Estimates for ideal, clean interfaces

## CuZn (110) on β-gallia-type Al₂O₃ (100)
surrogate r2SCAN+rVV10 results
remark: this method failed a lab check: a work of adhesion's change between two substrates
separation work: 0.48 J/m²

## film of rhombohedral Ba₂NF (011̄2) on tetragonal ZnSnP₂ (110)
surrogate r2SCAN+rVV10 results
ideal work of separation (W_sep): 0.62 J/m²